1. Ac16Te7SeO16 in P-3m1: ML-r²SCAN electron polaron mass 0.9 m_e
2. GaBa$_{2}$O$_{2}$N in C2/c, no. 15: ML-r²SCAN electron polaron mass 0.9 m_e
3. Ba$_{3}$KGeSe$_{3}$ in P$\bar{1}$, no. 2: ML-r²SCAN electron polaron mass 1.3 m_e
4. Mg3Zr2TiO9 in P-3m1: ML-r²SCAN electron polaron mass 6 m_e
5. aluminum gold iodide Al$_{3}$Au$_{2}$I$_{15}$ in Pnma, no. 62: ML-r²SCAN electron polaron mass 2.4 m_e
6. AlAgSSe in Cc, no. 9: ML-r²SCAN electron polaron mass 0.23 m_e
7. K3BeF5 in I4/mcm: ML-r²SCAN electron polaron mass 1.9 m_e
8. InSbO4 in C2/m: ML-r²SCAN electron polaron mass 0.31 m_e
9. Ag$_{2}$Ba$_{2}$PoSeF$_{2}$ in P4mm, no. 99: ML-r²SCAN electron polaron mass 0.32 m_e
10. Mg2Al4Bi2S11 in Fd-3m: ML-r²SCAN electron polaron mass 0.9 m_e
11. Cu$_{2}$Sc$_{3}$Rb$_{2}$Sb$_{2}$S$_{10}$ in Aea2, no. 41: ML-r2SCAN+rVV10 and r2SCAN electron polaron mass 1.8 m_e
12. rubidium sodium magnesium chloride RbNa$_{2}$Mg$_{3}$Cl$_{9}$ in P$\bar{1}$, no. 2: ML-r²SCAN electron polaron mass 1.0 m_e